# Learned estimates of DFT results

formula  space group  functional  result
MgCu2-type ThRu2  -  ML-r²SCAN  interband contribution to ε_2 at 5 eV 11.9
MgNiSnO4  Imma  ML-r²SCAN+U  predicted change in band gap per unit volumetric strain -2.98 eV
Rb2K4Zn2O5  C2/m  ML-r²SCAN  DOS effective mass m_d* of the conduction band 0.43 m₀
SrRuRhSn2  P4/nmm  ML-r²SCAN  absorption cross section per unit volume of a small sphere in water from 700 to 1350 nm 5.45 μm²/μm³